Surrogate-model predictions

Q: What does surrogate DFT-HSE06 give for Ga on Al's site next to La on Al's site in α-Al2O3 (R-3c)?
A: The binding energy (positive if they attract) (Ga_Al(0) + La_Al(+2) → Ga_Al–La_Al(+2)) is 0.18 eV.

Q: What does ML-estimated DFT-HSE06 give for a Nb_Si-N_i pair in diamond cubic Si (remark: shallow levels aren't counted)?
A: The transition level above valence band (+1/0) is 0.2 eV.

Task: estimate the ML-DFT-HSE06 result for P on Si's site next to Zn on Si's site in 4H-SiC (P63mc).
Answer: binding energy (positive if they attract) (Fermi level at the valence band's top) 0.15 eV

Task: estimate the ML-DFT-r2SCAN result for As-vacancy-assisted migration of As-site Br in zinc blende GaAs (F-43m) (q=-1).
Answer: migration barrier 2.8 eV

Q: What does surrogate DFT-HSE06 give for Ba on In's site next to Si on P's site in zinc-blende InP (F-43m) (remark: shallow levels aren't counted)?
A: The transition level above valence band (-1/-2) is 1.03 eV.

Task: estimate the ML-predicted DFT-HSE06 result for migration of the Ti interstitial in zinc blende ZnSe (F-43m) (q=+2).
Answer: migration barrier 1.26 eV

Q: What does surrogate DFT-r2SCAN give for migration of the Cr interstitial in monoclinic ZrO2 (P2_1/c) (q=+4)?
A: The migration barrier is 2.2 eV.

Q: What does ML-DFT-r2SCAN give for migration of the Fe interstitial in tetragonal SnO (P4/nmm) (q=+2)?
A: The migration barrier is 0.62 eV.

Q: What does ML-DFT-HSE06 give for Te on O's site next to interstitial H in Cu2O (Pn-3m)?
A: The binding energy (positive if they attract) (Te_O(0) + H_i(0) → Te_O–H_i(0)) is 0.12 eV.

Q: What does surrogate DFT-HSE06 give for C on In's site next to Re on In's site in bixbyite In2O3 (Ia-3)?
A: The binding energy (positive if they attract) (C_In(+1) + Re_In(+1) + e⁻ → C_In–Re_In(+1)) is 0.85 eV.

Task: estimate the ML-DFT-HSE06 result for a vacancy of O next to interstitial C in wurtzite ZnO (P63mc).
Answer: binding energy (positive if they attract) (v_O(0) + C_i(0) → v_O–C_i(0)) 1.08 eV

Q: What does estimated DFT-HSE06 give for an In_Si-N_Si pair in zinc blende Si0.5Ge0.5 (F-43m) (alloy with ordered site occupancy)?
A: The binding energy (positive if they attract) (Fermi level at the valence band's top) is 0.63 eV.

Q: What does surrogate DFT-HSE06 give for a Mo_Ga-Sc_Ga pair in beta-Ga2O3 (C2/m)?
A: The binding energy (positive if they attract) (Mo_Ga(+2) + Sc_Ga(0) → Mo_Ga–Sc_Ga(+2)) is 0.02 eV.

Task: estimate the estimated DFT-r2SCAN result for migration of the He interstitial in zinc blende ZnTe (F-43m) (q=0).
Answer: migration barrier 0.68 eV

Task: estimate the ML-DFT-r2SCAN result for Ti-vacancy-assisted migration of Ti-site Be in rutile TiO2 (P4_2/mnm) (q=-6).
Answer: migration barrier 1.48 eV

Q: What does ML-DFT-HSE06 give for a V_N-Cl_i pair in wurtzite GaN (P6_3mc)?
A: The binding energy (positive if they attract) (v_N(+1) + Cl_i(+1) → v_N–Cl_i(+2)) is 1.02 eV.

Q: What does ML-estimated DFT-HSE06 give for a C_N-Ga_Si pair in beta-Si3N4?
A: The binding energy (positive if they attract) (C_N(-1) + Ga_Si(-1) → C_N–Ga_Si(-2)) is -1.05 eV.

Q: What does surrogate DFT-HSE06 give for a Sr_Ge-Te_Ge pair in diamond-cubic Ge (Fd-3m)?
A: The binding energy (positive if they attract) (Fermi level at the valence band's top) is 0.93 eV.

Q: What does estimated DFT-HSE06 give for a Ba_Hf-O_i pair in baddeleyite-type HfO2 (remark: shallow levels aren't counted)?
A: The transition level above valence band (-2/-4) is 2.95 eV.

Q: What does estimated DFT-HSE06 give for an As_La-Li_La pair in hexagonal La2O3 (remark: shallow levels aren't counted)?
A: The transition level below conduction band (-2/-4) is 1.31 eV.

Task: estimate the estimated DFT-HSE06 result for Cd at the Ca position adjacent to a vanadium interstitial in α-CaF2 (remark: shallow levels aren't counted).
Answer: transition level above valence band (+2/+1) 5.2 eV

Task: estimate the ML-predicted DFT-HSE06 result for a Ga_Sn-Te_O pair in tetragonal rutile SnO2 (remark: shallow levels aren't counted).
Answer: transition level above valence band (+1/-1) 1.79 eV

Task: estimate the ML-DFT-HSE06 result for an O_Mg-Sc_Mg pair in B1 MgO (remark: shallow levels aren't counted).
Answer: transition level above valence band (-1/-2) 5.6 eV

Q: What does estimated DFT-HSE06 give for a Ni_i-Ni_i pair in cubic C (Fd-3m) (remark: shallow levels aren't counted)?
A: The transition level above valence band (+1/0) is 1.97 eV.